formula	theory	result
Cu2SiSe3(010)/KCl(110) stack	ML-r²SCAN+rVV10 with HSE06 band edges	valence band step from KCl to Cu2SiSe3 3.42 eV
SrTiO3(110)/MgSb2O6(001) stack, lattice match 3	ML-r²SCAN+rVV10 with HSE06 band edges	valence band step from MgSb2O6 to SrTiO3 0.35 eV
Pmn21 Cu3PSe4(010) on P41212 SiO2(101)	ML-r²SCAN+rVV10 with HSE06 band edges	valence band step from SiO2 to Cu3PSe4 3.86 eV
LaCuO2(01-12)/trigonal Si3N4(10-10) stack	ML-r²SCAN+rVV10 with HSE06 band edges	valence band step from Si3N4 to LaCuO2 -0.02 eV
PtS2(0001)/CuGaSe2(110) stack	ML-r²SCAN+rVV10 with HSE06 band edges	valence band step from CuGaSe2 to PtS2 -0.21 eV
Cu3TaTe4(110)/Sb2Te3(0001) stack	ML-r²SCAN+rVV10 with HSE06 band edges	valence band step from Sb2Te3 to Cu3TaTe4 0.16 eV
BaS(100)/Ge(111) stack	ML-r²SCAN+rVV10 with HSE06 band edges	valence band step from Ge to BaS -2.40 eV
AlInAs2(100) [zincblende (110)]/RbLaO2(10-14) stack	ML-r²SCAN+rVV10 with HSE06 band edges	valence band step from RbLaO2 to AlInAs2 1.41 eV
MoSe2(0001)/Rb2S3(110) stack	ML-r²SCAN+rVV10 with HSE06 band edges	valence band step from Rb2S3 to MoSe2 -0.47 eV
CdTe(110)/Cu2SnS3(010) stack	ML-r²SCAN+rVV10 with HSE06 band edges	valence band step from Cu2SnS3 to CdTe -0.21 eV
CrN(100)/Ba2In2O5(100) stack	ML-r²SCAN+rVV10 with HSE06 band edges	valence band step from Ba2In2O5 to CrN -0.13 eV
GaP(110)/CaH2(100) stack	ML-r²SCAN+rVV10 with HSE06 band edges	valence band step from CaH2 to GaP 1.66 eV